# Predictions of a model fitted to DFT for possibly hypothetical materials

Cu2MgSnSe4 (I-4), V on Sn's site; ML-hybrid DFT (HSE06) (remark: further charges may be stable); (1+/0) CTL above the VBM 0.0 eV